These calculated values have been blurred a little, so none is exact

approximate HSE06 run on 4H-CSi, complex of a phosphorus-for-silicon substitution and an arsenic-for-silicon substitution finished: Eb (neutral defects, positive means attraction) = 0.14 eV
approximate HSE06 run on hexagonal GaN, complex of a phosphorus-for-nitrogen substitution and a manganese-for-gallium substitution finished: Eb ((Mn_Ga–P_N)⁻ formed from Mn_Ga⁻ + P_N⁰, positive means attraction) = 0.24 eV
approximate HSE06 run on BN (P6₃/mmc), interstitial bromine (Brᵢ) diffusion, hexagonal, charge state +1 finished: energy barrier for migration within the (0 0 1) plane = 0.19 eV
approximate HSE06 run on β-Ga₂O₃ (C2/m), complex of a hafnium-for-gallium substitution and a fluorine-for-oxygen substitution finished: Eb (Fermi level at the host's own trapped hole's level, positive means attraction) = -0.81 eV
approximate r2SCAN run on TiN (Fm-3m), Ga migration by the vacancy mechanism, rock-salt, on Ti's site, paired with a vacancy of Ti (remark: The lowest form has the vacancy as far from the guest as the definition allows, so they may repel, and be kept together only by the definition) finished: barrier to long-range migration in three dimensions = 4.24 eV
approximate r2SCAN run on Ti (P6₃/mmc), diffusion of titanium-site rhenium via titanium vacancies, hcp finished: energy barrier for migration within the (0 0 1) plane = 0.89 eV
approximate HSE06 run on cubic AsGa, complex of a tin-for-gallium substitution and a beryllium-for-gallium substitution finished: Eb (neutral defects, positive means attraction) = 1.84 eV
approximate HSE06 run on alpha-Al2O3 (R-3c), Y on Al's site next to a vacancy of O (remark: a lower state of Y_Al–v_O(+3) may be missing) finished: transition level ε(3+/2+) measured from the VBM = 0.44 eV